Surrogate-model predictions

* Pbcn Mo2C(101) on Im-3m Nb(110): ML-estimated r2SCAN+rVV10 work of separation 4.75 J m⁻²
* CuAl$_2$(110) grown on Pm(0001): ML-estimated r2SCAN+rVV10 work of separation 2.67 J m⁻²
* PdCoO$_2$(01$\bar{1}$2) grown on CrN(100): ML-estimated r2SCAN+rVV10 (remark: this method failed a lab check: work of separation) work of separation 2.86 J m⁻²
* LaRu$_2$(110) grown on Ir$_2$P(100): ML-estimated r2SCAN+rVV10 work of separation 4.44 J m⁻²
* Fm-3m Pb(100) on P63/mmc Ta2GaC(0001): ML-estimated r2SCAN+rVV10 work of separation 2.54 J m⁻²
* Ag$_3$AsS$_3$(11$\bar{2}$0) grown on tetragonal GeO$_2$(110): ML-estimated r2SCAN+rVV10 work of separation 0.75 J m⁻²
* Zr$_5$Si$_3$(10$\bar{1}$0) grown on ZrTe$_3$(10$\bar{1}$): ML-estimated r2SCAN+rVV10 work of separation 2.48 J m⁻²
* RbSmO$_2$(0001) grown on SrAu$_2$O$_4$(100): ML-estimated r2SCAN+rVV10 work of separation 0.94 J m⁻²
* Bi$_2$MoO$_6$(110) grown on KH(100): ML-estimated r2SCAN+rVV10 work of separation 0.67 J m⁻²
* Zr$_2$Se(110) grown on cubic CuI(110): ML-estimated r2SCAN+rVV10 (remark: this method failed a lab check: work of separation) work of separation 1.62 J m⁻²
* Fd-3m LiGa(111) on Immm V3B4(110): ML-estimated r2SCAN+rVV10 work of separation 2.27 J m⁻²
* FeAl$_6$(001) grown on hexagonal La(0001): ML-estimated r2SCAN+rVV10 work of separation 2.58 J m⁻²
* Pa-3 PdSb2(111) on P63/mmc Ti2GaC(0001): ML-estimated r2SCAN+rVV10 work of separation 3.44 J m⁻²
* Co$_2$Si(001) grown on SnNb$_2$O$_6$(100): ML-estimated r2SCAN+rVV10 (remark: this method failed a lab check: work of separation) work of separation 1 J m⁻²
* LaTe(100) grown on InGaO$_3$(10$\bar{1}$2): ML-estimated r2SCAN+rVV10 (remark: this method failed a lab check: work of separation) work of separation 2.47 J m⁻²
* NbAu$_2$(10$\bar{1}$0) grown on tetragonal GeO$_2$(100): ML-estimated r2SCAN+rVV10 (remark: this method failed a lab check: work of separation) work of separation 2.46 J m⁻²
* ScAl$_3$(110) grown on YGe$_3$(021): ML-estimated r2SCAN+rVV10 work of separation 2.25 J m⁻²
* PtSi(101) grown on Co$_2$FeAl(111): ML-estimated r2SCAN+rVV10 work of separation 4.47 J m⁻²
* Sr-terminated SrZrO$_3$(101) with a Pb(001) overlayer: ML-estimated r2SCAN+rVV10 (remark: this method failed a lab check: a work of adhesion's change between two substrates) work of separation 0.6 J m⁻²
* Fm-3m Ni(100) on R-3 ZnTiO3(0001): ML-estimated r2SCAN+rVV10 (remark: this method failed a lab check: work of separation) work of separation 1.23 J m⁻²
* Ho(0001) grown on NbGa$_3$(101): ML-estimated r2SCAN+rVV10 work of separation 3.21 J m⁻²
* YB$_{12}$(110) grown on WN(0001): ML-estimated r2SCAN+rVV10 work of separation 5.59 J m⁻²
* Sc$_3$InN(110) grown on LiZn(100): ML-estimated r2SCAN+rVV10 work of separation 2.16 J m⁻²
* bcc W(111) grown on Sr$_2$PdO$_3$(101): ML-estimated r2SCAN+rVV10 (remark: this method failed a lab check: work of separation) work of separation 1.63 J m⁻²
* WN(10$\bar{1}$0) grown on tetragonal ZrO$_2$(001): ML-estimated r2SCAN+rVV10 (remark: this method failed a lab check: work of separation) work of separation 0.73 J m⁻²
* tetragonal MoO$_2$(100) grown on HfB$_2$(0001): ML-estimated r2SCAN+rVV10 work of separation 4.37 J m⁻²
* Nb$_3$B$_4$(001) grown on trigonal La$_2$O$_3$(0001): ML-estimated r2SCAN+rVV10 (remark: this method failed a lab check: work of separation) work of separation 2.19 J m⁻²
* WC(10$\bar{1}$1) grown on K(110): ML-estimated r2SCAN+rVV10 work of separation 0.95 J m⁻²
* F-43m AlP(110) on I41/a SrMoO4(112): ML-estimated r2SCAN+rVV10 work of separation 0.73 J m⁻²
* MoC(10$\bar{1}$0) with a La(111) overlayer: ML-estimated r2SCAN+rVV10 (remark: this method has passed no lab check, and failed one on pairs that react) work of separation 3.68 J m⁻²
* La$_2$BiO$_2$(101) grown on Ru$_2$Si(010): ML-estimated r2SCAN+rVV10 work of separation 1.98 J m⁻²
* MnPt(001) grown on Na(100): ML-estimated r2SCAN+rVV10 work of separation 1.74 J m⁻²